| Formula | Space group | System | Theory | Remark | Result |
|---|---|---|---|---|---|
| MoO$_6$SbSc | #131 | (211) face | ML-r2SCAN+rVV10 | - | work function φ 5.13 eV |
| In$_x$Al$_{1-x}$Sb (x = 0.1875)/InSb heterojunction, coherently strained to (110)-oriented AlSb | - | - | ML-HSE06 + SOC | this method failed a lab check | valence-band edge of In$_{0.1875}$Al$_{0.8125}$Sb above that of InSb -0.62 eV |
| AcCl$_3$O$_{12}$ | #176 | (10$\bar{1}$0) face, from the bulk band edges | ML-HSE | - | ionization potential 10.33 eV |
| Pd$_3$B/CdTe(001) contact | - | - | ML-r²SCAN | - | interface energy per unit area 0.57 J/m2 |
| Ga$_5$Si$_4$ | #64 | (100) face | ML-r²SCAN | - | work function φ 4.61 eV |
| melt-quenched amorphous 65.9ZrO$_2$-13.6La$_2$O$_3$-20.5SiO$_2$ (mol%) | - | - | ML-r2SCAN+rVV10 | a learned potential made the glass | formation energy -3.59 eV/atom |
| AlAs/GaP on GaAs(001) | - | - | ML-HSE06 + SOC | this method failed a lab check | conduction-band edge of GaP above that of AlAs -0.07 eV |
| HfMg$_2$N$_4$Ti | #10 | - | ML-r²SCAN | - | K$_0$ 204 GPa |
| β-AlIn$_x$Ga$_{1-x}$O$_3$ (x = 0.5)/β-Al$_{0.5}$In$_{0.25}$Ga$_{1.25}$O$_3$ heterojunction, coherently strained to (010)-oriented β-Ga$_2$O$_3$ | - | - | an ML model of a dielectric-dependent hybrid + SOC | this method failed a lab check | valence-band edge of β-AlIn$_{0.5}$Ga$_{0.5}$O$_3$ above that of β-Al$_{0.5}$In$_{0.25}$Ga$_{1.25}$O$_3$ -0.14 eV |
| HgZn3Te4 | Pmn21 | Pt on Hg's site | ML-DD-RSH-CAM | further charges may be stable | acceptor ionization energy (-/0) 1.22 eV |
| Ag$_3$Rb$_9$Ta$_4$Te$_{16}$ | #225 | temp. 300 K | ML-r2SCAN+rVV10 | - | isotopically pure κ$_{ph}$ 0.273 W/(m K) |
| CeN$_6$Ra$_5$Zn$_2$ | #47 | (111) face, from the bulk band edges | ML-HSE | - | ionization potential 2.25 eV |